ordered Mg$_{0.4}$Cd$_{0.6}$Te$_{0.2}$S$_{0.8}$ (#119) by ML-r2SCAN and r2SCAN+rVV10 → electronic contribution to the dielectric constant 5.19